Wherever a method is named below, the value is a machine-learned estimate of what it would give, not a calculation or measurement. Some random noise has been added.

For a system consisting of an interstitial Mo atom paired with the Zn_i defect at nearest-neighbour distance in Si (Fd-3m), the ML-predicted HSE06 defect binding energy (pair and separate parts all uncharged, positive means bound) is 0.8 eV.
Turning to substitutional As at the interface that Si(111) forms with Mg2La (remark: an idealized interface), the ML-predicted r2SCAN interface segregation energy amounts to about -1.4 eV.
Entry for the nearest-neighbour configuration of one N atom in place of a host O atom and a single Si atom replacing O in CeO2: ML-predicted HSE06 neutral binding energy (referenced to the two isolated neutral defects, positive if pairing is favoured) = 0.65 eV.
For a system consisting of the Y(0001)/MgO(001) (rock salt structure) interface after the addition of 1.2e15 atoms/cm² of Cl (remark: not checked against measurements), the ML-predicted r2SCAN work of separation (relaxed, with the impurity staying on whichever surface gives the lower energy) is 0.26 J/m2.
For the neutral-state binding energy of H on the Ge sublattice immediately neighbouring a single Sc interstitial in SiGe, ordered as zinc blende (the real alloy is random), ML-predicted HSE06 yields 2.70 eV.
Using ML-predicted r2SCAN+rVV10, we find that the work of separation (relaxed, with the impurity staying on whichever surface gives the lower energy) for the NiAl(110)/CoSi2(111) (fluorite structure) interface with B at an areal density of 2.0 nm^-2 (remark: this method has passed no lab check, and failed one on pairs that react) is 3.0 J/m2.
The value we adopt for the ML-predicted HSE06 total complex binding energy (summed formation energies of the neutral constituents minus that of the neutral cluster) of a single CGa2V defect in Si (Fd-3m) is 2.9 eV.
Going by ML-predicted HSE06, the binding energy (neutral pair relative to its separate neutral parts, positive if bound) for interstitial Ti next to Br on the O sublattice in In2O3 (Ia-3) should be -0.90 eV.
In the ML-predicted r2SCAN description of the Ta(110)/BaO(110) (rock salt structure) boundary decorated with N at 1.05 monolayer coverage (remark: not checked against measurements), the relaxed work of adhesion is about 1.08 J/m2.
Density functional theory with ML-predicted r2SCAN puts the interface segregation energy (lowest-energy interface site minus semiconductor bulk site) for substitutional Al on the Si site located at the Si(001)/Yb (fcc) boundary (remark: an idealized interface) at about -1.61 eV.
For the Au(111)-on-rock salt-type BaO(001) interface carrying O at a coverage of 1/3 ML (remark: this method failed a lab check: a work of adhesion's change between two substrates), the work of separation expected from ML-predicted r2SCAN+rVV10 is about 0.66 J/m2.
For the Li(110)/Si3N4(0001) (α-silicon nitride structure) boundary decorated with a sheet density of 8.7e14 Mg atoms per cm² (remark: this method failed its lab check), we find the ML-predicted r2SCAN+rVV10 separation energy per unit area (after relaxation, impurity kept on the side that minimizes the energy) to be 1.2 J/m².
The ML-predicted HSE06 value of the defect-pair binding energy for Bi occupying one W site in the first coordination shell of the Ni interstitial in bulk 2H-WSe2 (remark: all defects neutral) is about 1.3 eV.
